Rough figures, taken from calculations and perturbed at random

approximate hybrid DFT (HSE06) run on 4H-SiC, titanium-fluorine pair (Ti_Si–Fᵢ) finished: transition level above valence band (+1/-1) = 1.55 eV
approximate hybrid DFT (HSE06) run on wurtzite GaN (P63mc), Be on Ga's site next to Mn on Ga's site finished: binding energy (positive if they attract) (Be_Ga(-1) + Mn_Ga(+1) → Be_Ga–Mn_Ga(0)) = 0.17 eV